Machine-learning estimates for known or invented materials (not calculations):

## Hf5Sn3S in No. 193
ML-r2SCAN meta-GGA results
estimated band gap E_g: 0.00 eV

## amorphous 47.6HfO2·27WO3·17.3TiO2·8.1La2O3
ML-r²SCAN+rVV10 results
remark: a learned potential made the glass
formation energy per atom: -3.23 eV/atom

## Ru (0001)/YF3 (111)
ML-r²SCAN+rVV10 with HSE06 band edges results
n-SBH: 4.17 eV

## LiGdOSe in No. 129, native Gd interstitial (Gd(i)), at the chemical potential limit most favorable to the defect
ML-r²SCAN with HSE06 band edges results
remark: further charges may be stable
E_form (E_F at midgap): 3.83 eV

## P-4m2 AlGaAs2(100) [zincblende (110)] on Fd-3m Si(110)
ML-r²SCAN+rVV10 results
remark: this method failed a lab check
ideal work of separation: 2.60 J/m^2

## La2Y4Sc3Ga3Pt in No. 69
ML-r2SCAN meta-GGA results
B_0: 59 GPa

## La5RuPb2 in No. 55, (201) slab
ML-r²SCAN+rVV10 results
workfunction: 3.18 eV

## Pb (100)/monolayer SnS2
ML-r²SCAN+rVV10 results
W_ad (unrelaxed): 0.46 J/m^2